Ga$_{13}$Ge$_4$Se$_{35}$S$_{48}$ glass (at.%) / ML-r2SCAN with HSE06's shift (remark: a learned potential made the glass; this method failed a lab check) / predicted Tauc bandgap E$_g$ 1.61 eV
(Ta$_2$O$_5$)$_{0.258}$(TiO$_2$)$_{0.302}$(WO$_3$)$_{0.252}$(SiO$_2$)$_{0.189}$ glass / ML-r2SCAN with HSE06's shift (remark: a learned potential made the glass; this method failed a lab check) / predicted Tauc bandgap E$_g$ 4.24 eV